Throughout this document, values are a machine-learned model's estimates of what the named functional would produce, not calculations or measurements. Some random noise has been added.

[surrogate HSE06] The pair binding energy (neutral charge states, negative if unbound) for the nearest-neighbour pair of the Sb_Ge substitutional defect and one Zr atom in an interstitial position in germanium is about 0.62 eV.
Note that the surrogate r2SCAN solute segregation energy (energy with the dopant at its preferred interface site less that with it in the semiconductor) for Se at a site normally held by Ge at the interface of Ge(001) with an overlayer of Ir (fcc) (remark: an idealized interface) is about -2.6 eV.
Q: What is the surrogate HSE06 neutral binding energy (referenced to the two isolated neutral defects, positive if pairing is favoured) for a single vanadium interstitial adjacent to Ti on a host lattice site in Ge? A: 1.73 eV.
According to surrogate r2SCAN, the energy of segregation (dopant at the optimal interface site minus dopant in the semiconductor) for Al occupying one Si site at the interface between WGe2 and Si(001) (remark: an idealized interface) equals about -0.84 eV.
We report the surrogate r2SCAN interface segregation energy (referenced to the dopant inside the semiconductor, negative if the best interface site attracts it) for Ga occupying one Ge site at the buried interface of V3Pd-covered Ge(110) (remark: an idealized interface) as -0.7 eV.
Surrogate HSE06 puts the total binding energy for a dopant-vacancy complex of composition SeBe3V in germanium (remark: all defects neutral) at 4.1 eV.
The surrogate HSE06 result for the pair binding strength (energy by which the neutral pair lies below its separate neutral constituents) of a complex of interstitial Ru and the H_Si substitutional defect at nearest-neighbour separation in SiGe (F-43m) is 2.5 eV.
We report the surrogate r2SCAN minimum segregation energy (interface minus semiconductor interior, at the most favourable site) for an extra W atom between lattice sites in the interfacial region of Er2Pt (relaxed from COD 1524412)/Si(001) (remark: an idealized interface) as -2.55 eV.
The surrogate r2SCAN+rVV10 film-substrate work of separation (including relaxation, with the impurity remaining on the surface where it is more stable) for a layer of Au(001) on a substrate of β-YF3-type YF3(111) with Cl at an areal density of 11.8 nm^-2 sandwiched between them (remark: this method failed a lab check: a work of adhesion's change between two substrates) is about 0.6 J/m2.
Within surrogate r2SCAN, the segregation energy (final minus initial energy as the dopant leaves the semiconductor interior for the best interface site) for the Li/Si(111) interface with the Ti interstitial (remark: an idealized interface) comes to about -0.7 eV.
Our surrogate r2SCAN+rVV10 estimate of the relaxed adhesion energy (work per area to split the interface, minimized over which surface keeps the impurity) for the interface between Nb(110) and S-ended Ti2SC(0001) (211 MAX structure) containing Si at 0.33 monolayer coverage (remark: this method has passed no lab check, and failed one on pairs that react) is 1.2 J/m2.
The segregation energy per atom (most stable interface position minus a position inside the semiconductor) for substitutional B on the Ge site sitting between the Y film and the Ge(001) surface (remark: an idealized interface), according to surrogate r2SCAN, is -0.7 eV.
If you need the interfacial dopant segregation energy for Sb on a host lattice site located at the Si(111)/PtGa2 (fluorite type) boundary (remark: an idealized interface), surrogate r2SCAN gives -0.86 eV.
